Estimates, from a fitted model

# ML-estimated thermal conductivity [W/(m K)]; ML-estimated Young's modulus E [GPa]
Gd0.98Sc0.02VO4 8.0 126
Fe₂Ba₃SO₉ 2.65 105
GaRb₃S₃ 0.88 23.7
Rb3Bi2Br6Cl3 0.267 19.1
Er₂Si₂Se₇ 1.42 53
PbS₂ 1.46 63
H₂PbO₃ 2.73 76
KMg₀.₉Sr₀.₁Bi 2.14 35.9
AlNdYb₄O₉ 2.95 185
Ca₀.₃₀₁₂Sr₀.₇₀₂₈Mg₀.₉₈₂Ga₀.₀₁₁Mn₀.₀₀₃C₂O₆ 3.33 105
Co₄CeAs₁₂ 5.4 202
Rb₀.₉₆K₀.₀₄F 1.64 33.4
Zn₃V₂Sr₂As₂O₇ 2.02 118
CdI 0.74 23.1
Nb4Bi15Te10 0.89 53
Ca₀.₉₉₄Ba₀.₀₁Mg₀.₉₈₂Fe₀.₀₁₁Mn₀.₀₀₃C₂O₆ 5.4 116
MoBa₃N₄ 2.21 68
NdSb₀.₇P₀.₃ 5.1 98
Al₀.₉₅Ga₀.₀₅N 43.0 313
Ga₂Se₅ 1.19 46.5
triclinic TlAlS₂ (P1̄, #2) 1.09 33.1
Si₃AgSbSe₈ 0.73 34.7
Ce₀.₈₂Pr₀.₁₈O₁.₈₇₅ 6.4 207
SbF5 2.57 34.3